The numbers that follow are not calculations or measurements: all are machine-learned estimates of what the specified method would give. Some random noise has been added.

Based on estimated r2SCAN+rVV10, the interfacial work of separation (both surfaces relaxed, impurity retained by the one that binds it more strongly) for Tl(0001) bonded to CrB-type NbB(111) with 7.3 atoms/nm² of F in between (remark: this method has passed no lab check, and failed one on pairs that react) is estimated at 1.0 J/m2.
If you need the relaxed work of separation (impurity left on the energetically preferred surface) for Cu(111) in contact with LaScO3(100) (orthorhombic perovskite structure) across an interface containing 8.0 atoms of O per square nanometre (remark: not checked against measurements), estimated r2SCAN gives 1.5 J/m2.
Here the impurity-modified work of separation for RuAl(110) on CrB-type TaB(111) with Zr at a coverage of 0.88 ML between them (remark: this method has passed no lab check, and failed one on pairs that react) is given by estimated r2SCAN+rVV10 as 3.8 J/m2.
With exchange and correlation described by estimated r2SCAN+rVV10, the film-substrate work of separation (including relaxation, with the impurity remaining on the surface where it is more stable) for Sn(100) on zircon-type ZrSiO4(100) with an amount of H equivalent to 3/4 ML trapped beneath the film (remark: this method failed a lab check: a work of adhesion's change between two substrates) is about 0.6 J/m².
According to estimated r2SCAN, the separation energy per unit area (after relaxation, impurity kept on the side that minimizes the energy) for Cr(110)/Ta-ended TaN(10-12) (tungsten carbide structure) with an amount of H equivalent to 0.38 ML between film and substrate (remark: not checked against measurements) equals 3.39 J/m².
Checked the estimated r2SCAN relaxed work of adhesion for the interface between Co(0001) and WO3(001) (monoclinic tungsten trioxide structure) containing F at a dose of 1.3e15 cm^-2 (remark: not checked against measurements) and got 0.3 J/m².
Estimated r2SCAN relaxed adhesion energy (work per area to split the interface, minimized over which surface keeps the impurity) for Sn(100) deposited over an amount of Si equivalent to 1.17 ML on rock salt-type HfN(001) (remark: not checked against measurements): 0.6 J/m².
Using estimated r2SCAN+rVV10, we find that the film-substrate work of separation (including relaxation, with the impurity remaining on the surface where it is more stable) for the Pd(111)/α-cristobalite-type SiO2(101) interface with O at an areal density of 9.8 nm^-2 (remark: this method failed a lab check: a work of adhesion's change between two substrates) is 0.4 J/m².
The entry for the Ni(111)/cubic perovskite-type KTaO3(110) stack with 1.0e15 atoms/cm² of P between the layers (remark: not checked against measurements) records the estimated r2SCAN interfacial work of separation (both surfaces relaxed, impurity retained by the one that binds it more strongly) as 0.5 J/m2.
Note that the estimated r2SCAN film-substrate work of separation (including relaxation, with the impurity remaining on the surface where it is more stable) for the Al(111)-on-rock salt-type LiF(001) interface carrying 1.4e15 F atoms per square centimetre (remark: not checked against measurements) is 0.19 J/m2.
For a system consisting of rhombohedral trifluoride-type AlF3(11-20) coated with Zn(0001), with P at 4.3 atoms per nm² at the boundary (remark: not checked against measurements), the estimated r2SCAN interfacial work of separation is 0.5 J/m2.
As for Ir(111)/ZnTiO3(0001) (ilmenite structure) with Mn at an areal density of 6.8 nm^-2 between film and substrate (remark: this method failed a lab check: a work of adhesion's change between two substrates), the relaxed work of separation (impurity left on the energetically preferred surface) with estimated r2SCAN+rVV10 comes out at about 2.9 J/m².
Note on the Pb(111)/berlinite-type AlPO4(10-12) boundary decorated with 8.1 atoms/nm² of B (remark: not checked against measurements): work of separation (relaxed separated slabs minus the joined interface, per unit area, with the impurity on its preferred side) with estimated r2SCAN is about 0.0 J/m2.
Density functional theory with estimated r2SCAN+rVV10 puts the work of separation (relaxed, with the impurity staying on whichever surface gives the lower energy) for the Ir(001)-on-rock salt-type NaF(001) interface carrying 11.7 Al atoms per square nanometre (remark: this method failed a lab check: a work of adhesion's change between two substrates) at about 0.7 J/m².
Estimated r2SCAN+rVV10 predicts the relaxed separation work (lower of the values for leaving the impurity on the film or on the substrate) for the Mg(0001)/V-ended V3Si(001) (A15 structure) interface after the addition of B impurities at 3.7e14 cm⁻² (remark: this method has passed no lab check, and failed one on pairs that react) to be about 2.23 J/m².
